# Predictions of a model fitted to DFT for materials that may not exist (not simulated directly)

ML-r2SCAN+rVV10 predicts that sodium lanthanum actinium telluride (Na2LaAcTe4) (P2/m) has a shear modulus of 17.4 GPa.

ML-r2SCAN+rVV10 predicts that vanadium indium gallium phosphide (VIn3Ga8P12) (P1) has a shear modulus of 45.4 GPa.

ML-DFT (r2SCAN) gives ScNi2CP (Cmcm) a shear modulus of 81 GPa.

ML-DFT (r2SCAN) predicts that silver holmium tungsten oxide (AgHoW2O8) (P2/c) has a shear modulus of 34.8 GPa.